Properties predicted by machine learning for possibly hypothetical materials (not calculations).

[ML-r²SCAN] Sr4La2Zn11Ga2 (space group Cmcm, no. 63): rms Fermi velocity = 3.23 ×10⁵ m/s
[ML-r²SCAN] La4Ni2Ag3 (space group P2/m, no. 10): lowest plasma frequency = 2.52 eV